Surrogate-model predictions

Calculations on HfH2(101) on CuGaS2(110) with ML-estimated r2SCAN+rVV10 (remark: this method failed a lab check: work of separation) yield an ideal work of separation (W_sep) of 1.54 J m-2.